Similarly, the ML-estimated thermal conductivity of PbCu$_2$Se$_3$ is 9.0 W/(m K).
The ML-estimated high-frequency permittivity of TaZn$_7$O$_{12}$ is generally given as 3.59.